{"compound": "Sr3Se2S", "space_group": "P-3m1", "method": "ML-r2SCAN+rVV10", "remark": "without LO-TO splitting", "highest zone-center phonon frequency [cm⁻¹]": 230}